Predictions of a model fitted to DFT for materials that may not exist (not calculations).

Calculations on ZnInPS in R3m, No. 160 with ML-DFT (r2SCAN) yield a frequency of the strongest IR mode of 283 cm^-1.
With ML-DFT (r2SCAN), we obtain for NiBe₃O in P4̄m2, No. 115 a net magnetic moment μ of 0.000 μB per atom.
Calculations on BaZn₂GeSb in I4mm, No. 107 with ML-DFT (r2SCAN) yield a speed of sound (longitudinal) of 3.69 km/s.
With ML-DFT (r2SCAN), we obtain for BaCuGa₃ in I4mm, No. 107 a DOS at the Fermi level of 0.411 per eV per atom.
With ML-r²SCAN+rVV10 shifted to the HSE06 gap, we obtain for K₂CuBr₄ in P4/mmm, No. 123 an index of refraction at 589 nm of 1.94.
Calculations on YNb₄Ga₂CoPdPt₂ in P1, No. 1 with ML-DFT (r2SCAN) yield a solar energy absorption of an opaque layer of 42.3 %.
With ML-r²SCAN+U and HSE06, we obtain for MnCr₂TiO₆ in R3, No. 146 a largest electromechanical coupling k_t² of 1.94 %.
Calculations on BaMgAu2 in P63/mmc with ML-DFT (r2SCAN) yield a cohesion energy of 3.31 eV atom⁻¹.
With ML-DFT (r2SCAN), we obtain for Nd₂AlAgSe₅ in I4̄2d, No. 122 a largest electromechanical coupling k_t² of 1.07 %.
With ML-r²SCAN+U, we obtain for Na₃U₄Fe₃Os₃O₂₄ in P1̄, No. 2 a shear wave velocity of 2.62 km/s.
Calculations on K3Na3Li3Mn3Sb5 in P1 with ML-r²SCAN shifted to the HSE06 gap yield a predicted absorption edge offset above Eg of 0.225 eV.
Calculations on Mg₂Zr₁₁Zn₃Au₂ in P6mm, No. 183 with ML-DFT (r2SCAN) yield a C11 of 165 GPa.